Calculated results with some random noise added

Within approximate DFT-HSE06, a defect pair of Mg on the Hf site and Sn on the Hf site in m-hafnium oxide is found to have a binding energy of the complex for Mg_{Hf}⁻² + Sn_{Hf}⁻² -> (Mg_{Hf}–Sn_{Hf})⁻⁴ (isolated defects minus complex) of -0.7 eV.